# Estimates from a network trained on simulations for real and hypothetical materials

We ran ML-r²SCAN on MgHfPd6 (P4/mmm) and found that its L* (CIELAB colour) is 81.5.